Provenance: each value below was estimated by a machine-learned model emulating the named method, and none was calculated or measured. Some random noise has been added.

The ML-HSE06 value of the pairwise binding energy for the 1NN complex of Na on the Mo sublattice with substitutional Si on the S site in MoS$_{2}$ monolayer (remark: all defects neutral) is about 0.7 eV.
Using ML-HSE06, we find that the E_b for neutral pair from neutral constituents (positive = bound) for selenium replacing oxygen paired with antimony replacing oxygen (Se_{O}–Sb_{O}) in wurtzite BeO (P63mc, No. 186) is 0.9 eV.
The entry for N replacing O neighboring La replacing Mg in magnesium oxide records the ML-HSE06 binding energy (isolated defects minus complex) for neutral pair from neutral constituents as about 5.1 eV.
Checked the ML-HSE06 binding energy (positive if they attract) (between neutral defects) for Te on O's site next to interstitial N in ZrSiO4 (I41/amd) and got about 1.86 eV.
